Machine-learning estimates, not calculations

ML-r²SCAN+rVV10 run on ZnAl2O4(100) on CaS(100) finished: ideal work of separation = 1.51 J m-2
ML-r²SCAN+rVV10 run on NbAu2(11-20) on Ag2BaGeS4(100) (remark: this method failed a lab check: work of separation) finished: ideal work of separation = 1.66 J m-2